A fitted model's guesses for known or invented materials (not first-principles results):

* LiLaO2 in R-3m, No. 166: ML-DD-r2SCANH with spin-orbit coupling energy by which the lowest direct gap exceeds the band gap with the DD-r2SCANH functional 0.204 eV
* Na3Ta4AlSnO15 in P-1: ML-r²SCAN Debye temperature θD from the average phonon frequency 691 K